According to ML-hybrid DFT (HSE06), YIn2N3 (Pnma) has a predicted band gap of 1.50 eV. At the ML-hybrid DFT (HSE06) level, Na3Sc3ZrSe8 (R-3m) shows a predicted band gap of 1.85 eV. At the ML-G0W0 with spin-orbit coupling level, Ce(SeO3)2 (P21/c) shows a predicted band gap of 3.45 eV. According to ML-hybrid DFT (HSE06), BaSr3Ca2Ge3 (P-4) has a predicted band gap of 0.74 eV.